{"compound": "glassy MgSiOx (Mg:Si = 54:46)", "method": "ML-r2SCAN+rVV10", "remark": "a learned potential made the glass", "energy of formation [eV/atom]": -2.99}
{"compound": "film of Pbam Ca2SnO4 (010) on P-3m1 CaZn2As2 (0001)", "method": "ML-r2SCAN+rVV10 with HSE06 band edges", "valence band discontinuity ΔEv (positive if higher in Ca2SnO4) [eV]": -3.19}
{"compound": "AgMg (110) coating on scheelite-structured SrMoO4 (001)", "method": "ML-r2SCAN+rVV10", "remark": "this method failed a lab check", "work of interfacial separation per unit area [J/m²]": 0.72}
{"compound": "monoclinic Gd5Ta2Nb3Si5N20", "space_group": "C2/c", "method": "ML-r2SCAN+rVV10", "me* [m0]": 1.06}
{"compound": "a-HfO2–Cu3Be interface", "method": "ML-r2SCAN meta-GGA", "remark": "a learned potential made the glass; this method failed a lab check", "EWF [eV]": 3.88}
{"compound": "Er2MnC4", "space_group": "P-1", "method": "ML-r2SCAN, quasi-harmonic to first order", "mean linear thermal expansion coefficient at 300 K from r2SCAN [×10⁻⁶ K⁻¹]": 7.4}
{"compound": "Sr5Ge3/4H-SiC (000-1) Schottky contact", "method": "ML-r2SCAN meta-GGA", "interface energy per unit area [J/m²]": 1.64}
{"compound": "orthorhombic sodium copper zirconium sulfide (NaCuZrS3)", "space_group": "Pnma", "method": "ML-r2SCAN meta-GGA", "K0 [GPa]": 43.4}
{"compound": "amorphous Nb61In39 oxide", "method": "ML-r2SCAN+rVV10", "remark": "a learned potential made the glass", "elastic modulus (E) [GPa]": 83}
{"compound": "trigonal magnesium lead selenide (Mg3Pb2Se6)", "space_group": "P-31c", "method": "ML-r2SCAN+rVV10", "K0 [GPa]": 44.9}
{"compound": "glassy Ge–Si–Sb–Se (15 at.% Ge, 17 at.% Si, 25 at.% Sb and 43 at.% Se)", "method": "an ML model of a learned potential", "ρ_mass [g/cm³]": 4.36}
{"compound": "orthorhombic manganese gallium tungsten oxide (MnGa2WO8)", "space_group": "Cmmm", "method": "ML-r2SCAN meta-GGA", "me* [m0]": 0.99}